At the ML-r²SCANh level, ordered BaSrSi1.5Ge1.5O8 (C2/m) shows a static permittivity of 8.8.
According to ML-r²SCAN and r²SCAN+rVV10, K4ZnI6 (P4/mnc) has a static permittivity of 6.48.
According to ML-r²SCAN and HSE06, Zn2Mg7O9 (Pmc21) has a static permittivity of 7.4.
At the ML-r²SCAN and HSE06 level, La15LuSi24O72 (P1) shows a static permittivity of 9.9.